CoO2H2Cl (space group Pnma) was studied in ML-r2SCAN+rVV10, where its glass limit of κ_lat equals 1.22 W/(m·K).
FrTl3Zn2Te4 (space group P21/c) was studied in ML-r2SCAN+rVV10, where its glass limit of κ_lat equals 0.243 W/(m·K).
the Ta-Pt-Rh compound TaPt9Rh (space group Pm) was studied in ML-r2SCAN meta-GGA (remark: probably metallic, and in good metals electrons carry most of the heat), where its glass limit of κ_lat equals 0.733 W/(m·K).
the Sr-Mn-Pd-Mg compound Sr2MnPd3Mg4 (space group P-4m2) was studied in ML-r2SCAN meta-GGA (remark: probably metallic, and in good metals electrons carry most of the heat), where its glass limit of κ_lat equals 0.558 W/(m·K).
the hafnium titanium selenide HfTi2Se4 (space group C2/m) was studied in ML-r2SCAN+rVV10 (remark: probably metallic, and in good metals electrons carry most of the heat), where its glass limit of κ_lat equals 0.715 W/(m·K).
N2H6TeO6As2 (space group P-1) was studied in ML-r2SCAN+rVV10, where its glass limit of κ_lat equals 0.92 W/(m·K).
the V-Fe-Pd compound V5Fe4Pd (space group P4/mmm) was studied in ML-r2SCAN meta-GGA (remark: probably metallic, and in good metals electrons carry most of the heat), where its glass limit of κ_lat equals 1.17 W/(m·K).
the Y-Ag-Ga compound YAgGa (space group Imm2) was studied in ML-r2SCAN meta-GGA (remark: probably metallic, and in good metals electrons carry most of the heat), where its glass limit of κ_lat equals 0.708 W/(m·K).
Within ML-r2SCAN+U, CrRbP2O7 (space group P21/c) is found to have a glass limit of κ_lat of 1.37 W/(m·K).
Within ML-r2SCAN meta-GGA, the Sc-Rh-Al compound Sc2Rh2Al3 (space group C2/m) (remark: probably metallic, and in good metals electrons carry most of the heat) is found to have a glass limit of κ_lat of 1.05 W/(m·K).
Within ML-r2SCAN+rVV10, Te3MoW2 (space group R-3m) (remark: probably metallic, and in good metals electrons carry most of the heat) is found to have a glass limit of κ_lat of 0.407 W/(m·K).
ThGeTe (space group Pmmm) was studied in ML-r2SCAN+rVV10 (remark: probably metallic, and in good metals electrons carry most of the heat), where its glass limit of κ_lat equals 0.542 W/(m·K).
Within ML-r2SCAN meta-GGA, TaMn8Al16Sn7 (space group P4mm) (remark: probably metallic, and in good metals electrons carry most of the heat) is found to have a glass limit of κ_lat of 0.95 W/(m·K).
Within ML-r2SCAN meta-GGA, the hafnium titanium nitride Hf2TiN3 (space group Immm) (remark: probably metallic, and in good metals electrons carry most of the heat) is found to have a glass limit of κ_lat of 1.63 W/(m·K).
VCoNi2 (space group Amm2) was studied in ML-r2SCAN meta-GGA (remark: probably metallic, and in good metals electrons carry most of the heat), where its glass limit of κ_lat equals 1.51 W/(m·K).
Within ML-r2SCAN+rVV10, Mn4Ga12Ge4Ir3Pt (space group P4mm) (remark: probably metallic, and in good metals electrons carry most of the heat) is found to have a glass limit of κ_lat of 0.778 W/(m·K).